{"formula": "Cu3NbO4", "sg": "Pnma", "xc": "ML-r2SCAN", "remark": "without LO-TO splitting", "highest optical phonon frequency at Γ [1/cm]": 819}
{"formula": "trigonal Ca2GeO4 (dicalcium germanate)", "sg": "P-3m1", "xc": "ML-r2SCAN", "r2SCAN electronic dielectric constant": 3.07}
{"formula": "monoclinic TmMoO4F", "sg": "C2/m", "case": "(0 0 1) surface", "xc": "ML-r2SCAN", "remark": "4f levels left out", "IP [eV]": 8.93}
{"formula": "orthorhombic NiGeTe3", "sg": "Fmmm", "xc": "ML-HSE06", "estimated VBM–CBM gap [eV]": 0.00}
{"formula": "GaP", "sg": "P63mc", "case": "O on P's site, in the growth that favours it most", "xc": "ML-r²SCAN with HSE06 band edges", "remark": "further charges may be stable", "formation energy (EF = Eg/2) [eV]": 2.27}
{"formula": "crystalline Mo3Ru on amorphous Al2O3 with 4.5 O/nm² between them", "xc": "ML-r2SCAN", "remark": "a learned potential made the glass; this method failed a lab check", "EWF [eV]": 4.69}
{"formula": "SrZn4Ga3", "sg": "P4/mmm", "case": "(101) surface", "xc": "ML-r2SCAN", "E_surf [J m⁻²]": 0.95}
{"formula": "amorphous Si0.12P0.88", "xc": "ML-r2SCAN", "remark": "a learned potential made the glass", "static dielectric constant": 9.4}